ML estimates for possibly hypothetical materials:

We ran ML-r2SCAN+rVV10 on Va_Sr^{×} in tristrontium dibismuthide (Sr3Bi2) (R-3, No. 148) (μ_Sr at the Sr-rich limit) and found that its formation energy is 2.9 eV. When a neutral Si vacancy in Rh2Si (Pnma) (Si-rich) is calculated with ML-r2SCAN meta-GGA, the formation energy is 3.7 eV. We ran ML-r2SCAN meta-GGA on Va_Cu^{×} in Th2Cu2In (P4/mbm, No. 127) (μ_Cu at the Cu-rich limit) and found that its formation energy is 0.8 eV. We ran ML-r2SCAN meta-GGA on Va_Ag^{×} in Pt7Ag5 (Pmm2, No. 25) (μ_Ag at the Ag-rich limit) and found that its formation energy is 0.9 eV. When Va_Si^{×} in silicon monoselenide (SiSe) (P6_3/mmc, No. 194) (μ_Si at the Si-rich limit) is calculated with ML-r2SCAN+rVV10, the formation energy is -0.5 eV. We ran ML-r2SCAN+rVV10 on Va_F^{×} in gold(III) fluoride (AuF3) (P2_1/c, No. 14) (μ_F at the F-rich limit) and found that its formation energy is 2.5 eV. When Va_O^{×} in MgGeSeO6 (P-31c, No. 163) (μ_O at the O-rich limit) is calculated with ML-HSE06 hybrid DFT, the formation energy is 2.5 eV. We ran ML-r2SCAN meta-GGA on Va_C^{×} in FeTiC (P3m1, No. 156) (μ_C at the C-rich limit) and found that its formation energy is 1.0 eV. When Va_Au^{×} in Au2CdSiSe4 (I-42m, No. 121) (μ_Au at the Au-rich limit) is calculated with ML-r2SCAN meta-GGA, the formation energy is 0.0 eV. We ran ML-r2SCAN meta-GGA on Va_O^{×} in Ruddlesden–Popper Sr3Rh2O7 (μ_O at the O-rich limit) and found that its formation energy is 2.6 eV. When Va_Te^{×} in Ho2MnTe4 (R-3m, No. 166) (μ_Te at the Te-rich limit) is calculated with ML-r2SCAN+rVV10, the formation energy is 3.4 eV. We ran ML-r2SCAN meta-GGA on a neutral O vacancy in KSr3Ir2Nb2O12 (Pn-3) (O-rich) and found that its formation energy is 4.3 eV. We ran ML-r2SCAN meta-GGA on Va_C^{×} in Re5CN2 (P6_3/mmc, No. 194) (μ_C at the C-rich limit) and found that its formation energy is 1.8 eV. We ran ML-r2SCAN meta-GGA on Va_Sn^{×} in MoSn2 (Pnma, No. 62) (μ_Sn at the Sn-rich limit) and found that its formation energy is 2.2 eV. We ran ML-r2SCAN meta-GGA on a neutral Rh vacancy in WRh4 (I4/m) (Rh-rich) and found that its formation energy is 2.5 eV. When Va_O^{×} in BiAl(BO3)2 (R-3, No. 148) (μ_O at the O-rich limit) is calculated with ML-r2SCANh, the formation energy is 6.2 eV. We ran ML-r2SCAN meta-GGA on Va_La^{×} in LaRh3Al2 (P6/mmm, No. 191) (μ_La at the La-rich limit) and found that its formation energy is 4.2 eV. When Va_N^{×} in Mg2TaN3 (Cmc2_1, No. 36) (μ_N at the N-rich limit) is calculated with ML-r2SCAN meta-GGA, the formation energy is 4.4 eV. When Va_Ac^{×} in CrAcS3 (Pnma, No. 62) (μ_Ac at the Ac-rich limit) is calculated with ML-r2SCAN+rVV10, the formation energy is 8.1 eV. When a neutral Se vacancy in Zn5Se8 (C2/m) (Se-rich) is calculated with ML-r2SCAN meta-GGA, the formation energy is 0.3 eV. When a neutral Ti vacancy in Mg2TiIr5B2 (P4/mbm) (Ti-rich) is calculated with ML-r2SCAN meta-GGA, the formation energy is 4.3 eV. We ran ML-r2SCAN meta-GGA on Va_N^{×} in Sc4BN5 (C2, No. 5) (μ_N at the N-rich limit) and found that its formation energy is 2.4 eV. We ran ML-r2SCAN+U on Va_Ce^{×} in LaCeTeO6 (C2, No. 5) (μ_Ce at the Ce-rich limit) and found that its formation energy is 8.2 eV. When Va_Al^{×} in Sr3Ga3Al (P6_3/mmc, No. 194) (μ_Al at the Al-rich limit) is calculated with ML-r2SCAN meta-GGA, the formation energy is 1.4 eV. We ran ML-r2SCAN meta-GGA on Va_Nb^{×} in niobium tin carbide (Nb2SnC) (P6_3/mmc, No. 194) (μ_Nb at the Nb-rich limit) and found that its formation energy is 2.6 eV. We ran ML-DFT (PBEsol) on Va_Au^{×} in Sr3Au8 (Immm, No. 71) (μ_Au at the Au-rich limit) and found that its formation energy is 0.6 eV. When Va_Ge^{×} in Sr3Sc3Ge2SbO14 (P321, No. 150) (μ_Ge at the Ge-rich limit) is calculated with ML-r2SCAN meta-GGA, the formation energy is 9.3 eV. When Va_Zn^{×} in Zn3TeSe2 (Cc, No. 9) (μ_Zn at the Zn-rich limit) is calculated with ML-r2SCAN+rVV10, the formation energy is 3.0 eV. We ran ML-r2SCAN meta-GGA on a neutral Ti vacancy in TiTaMoIr (F-43m) (Ti-rich) and found that its formation energy is 3.8 eV. When Va_In^{×} in InAsO3 (Pnma, No. 62) (μ_In at the In-rich limit) is calculated with ML-r2SCAN meta-GGA, the formation energy is 6.0 eV. When Va_Ru^{×} in LaRu4P4 (P4/mmm, No. 123) (μ_Ru at the Ru-rich limit) is calculated with ML-r2SCAN meta-GGA, the formation energy is 1.3 eV. When Va_Cd^{×} in CdZn2F6 (C2/m, No. 12) (μ_Cd at the Cd-rich limit) is calculated with ML-r2SCAN meta-GGA, the formation energy is 8.5 eV.